Predictions of a model fitted to DFT (not calculations).

With an ML model of a learned potential, we obtain for amorphous Si79Sr21 oxide a density ρ of 2.72 g/cm3. With an ML model of a learned potential, we obtain for amorphous As77Al23 oxide a density ρ of 3.31 g/cm3. Calculations on non-crystalline SiO2–Y2O3–Al2O3 (67.5 mol% SiO2, 16.6 mol% Y2O3, 15.9 mol% Al2O3) with an ML model of a learned potential yield a density ρ of 3.13 g/cm3. With an ML model of a learned potential, we obtain for non-crystalline Ga10As10Sb26Te36S18 (at.%) a density ρ of 5.28 g/cm3. Calculations on non-crystalline Ge44As24Se32 (at.%) with an ML model of a learned potential yield a density ρ of 4.71 g/cm3. Calculations on amorphous Sb55Ti45 oxide with an ML model of a learned potential yield a density ρ of 4.41 g/cm3. Calculations on non-crystalline Si6As17Se77 (at.%) with an ML model of a learned potential yield a density ρ of 3.98 g/cm3. With an ML model of a learned potential, we obtain for non-crystalline La2O3–MgO–SiO2 (83.5 mol% La2O3, 11 mol% MgO, 5.5 mol% SiO2) a density ρ of 5.73 g/cm3. Calculations on amorphous As25Ga13Se62 with an ML model of a learned potential yield a density ρ of 4.40 g/cm3. Calculations on amorphous Ge88Al12 oxide with an ML model of a learned potential yield a density ρ of 3.11 g/cm3. With an ML model of a learned potential, we obtain for non-crystalline Si0.84Sc0.12Y0.04O1.75N0.11 a density ρ of 2.49 g/cm3. With an ML model of a learned potential, we obtain for amorphous Sb38Y26Ta23Al13 oxide a density ρ of 5.26 g/cm3.